Estimated by a model fitted to DFT

[estimated HSE] bixbyite In₂O₃ (space group Ia3̄, cubic), Mn(In)-Ga(In) pair: complex binding energy ((Ga(In)–Mn(In))• formed from Ga(In)× + Mn(In)•, positive = bound) = 0.07 eV
[surrogate HSE] diamond cubic Si, Liᵢ-P(Si) pair (remark: shallow levels aren't counted): (+2/0) transition level below the conduction band = 0.27 eV
[ML-estimated r²SCAN] rock-salt TiN (space group Fm3̄m, cubic), Li–vacancy pair moving on the Ti sublattice: migration barrier = 3.15 eV
[estimated r²SCAN] Ru (space group P63/mmc), W migration by the vacancy mechanism, hcp, on Ru's site, paired with a vacancy of Ru: migration barrier = 2.41 eV
[estimated r²SCAN] zircon-type ZrSiO₄ (space group I4₁/amd, tetragonal), diffusion of interstitial Sb, 3+ charge state: migration barrier = 1.41 eV
[ML-estimated HSE] CaF2 (space group Fm-3m), Mg on Ca's site next to Y on Ca's site (remark: shallow levels aren't counted): (0/-1) acceptor level above the valence band = 8.78 eV
[surrogate HSE] monoclinic HfO2 (space group P21/c), Ni on Hf's site next to interstitial O: complex binding energy (neutral pair from neutral constituents, positive = bound) = 1 eV
[ML-HSE] InGaZnO4 (space group P2/m), Mg on Ga's site next to Na on In's site, an ordered alloy (remark: shallow levels aren't counted): (0/-1) acceptor level above the valence band = 0.7 eV
[estimated HSE] zinc-blende InP, Zr(In)-Si(In) pair: complex binding energy (Fermi level at the conduction band minimum, positive = bound) = -0.28 eV
[estimated HSE] CuAu-I ordered InGaAs2 (space group P-4m2), interstitial Fe next to interstitial Fe, an ordered alloy (remark: shallow levels aren't counted): (+2/+1) double donor level above the valence band = 0.33 eV
[ML-predicted HSE] cubic Sc2O3 (space group Ia-3), Si on Sc's site next to Sn on Sc's site (remark: shallow levels aren't counted): (+2/0) transition level above the valence band = 4.02 eV
[ML-predicted HSE] 3C-SiC (space group F4̄3m, cubic), Ni–vacancy pair moving on the Si sublattice, 2+ charge state: migration barrier = 6.09 eV
[ML-HSE] zinc-blende GaP (space group F-43m), vacancy of P next to interstitial Be: complex binding energy ((V(P)–Beᵢ)′ formed from V(P)′ + Beᵢ×, positive = bound) = 2.04 eV
[estimated r²SCAN] θ-Al₂O₃ (space group C2/m, monoclinic), diffusion of interstitial Ru, 4+ charge state: migration barrier = 1.84 eV
[ML-predicted HSE] β-Ga₂O₃ (space group C2/m, monoclinic), W(Ga)-Br(O) pair: complex binding energy ((Br(O)–W(Ga))••• formed from Br(O)• + W(Ga)••, positive = bound) = -0.98 eV
[ML-predicted HSE] cubic MgO (space group Fm3̄m, cubic), V(O)-P(O) pair: complex binding energy (Fermi level in the middle of the gap, positive = bound) = 1.11 eV
[surrogate HSE] w-AlN, Hf(Al)-Fe(Al) pair: complex binding energy (neutral pair from neutral constituents, positive = bound) = 2.41 eV
[surrogate HSE] rutile SnO₂, V(O)-Si(Sn) pair (remark: shallow levels aren't counted): (+1/0) donor level above the valence band = 2.8 eV
[surrogate HSE] hexagonal La₂O₃, Mg(La)-C(O) pair (remark: shallow levels aren't counted): (+3/+1) transition level above the valence band = 3.19 eV
[estimated HSE] α-quartz SiO₂ (space group P3₂21, trigonal), B(Si)-Ag(Si) pair: complex binding energy ((Ag(Si)–B(Si))′′′ formed from Ag(Si)′′ + B(Si)′, positive = bound) = -0.58 eV
[ML-predicted HSE] wurtzite ZnO, Znᵢ-Hᵢ pair: complex binding energy ((Hᵢ–Znᵢ)••• formed from Hᵢ• + Znᵢ••, positive = bound) = -0.88 eV
[ML-HSE] diamond-cubic Ge (space group Fd3̄m, cubic), Mg(Ge)-In(Ge) pair: complex binding energy ((In(Ge)–Mg(Ge))′ formed from In(Ge)′ + Mg(Ge)′′ + 2 h⁺, positive = bound) = 0.09 eV
[ML-HSE] monoclinic HfZrO₄ (space group Pc, monoclinic), Si(Hf)-Be(Zr) pair, ordered mixed crystal (remark: shallow levels aren't counted): (0/-2) transition level above the valence band = 1.53 eV
[ML-HSE] argutite (GeO₂), Si(Ge)-Br(O) pair (remark: shallow levels aren't counted): (+2/+1) double donor level above the valence band = 0.15 eV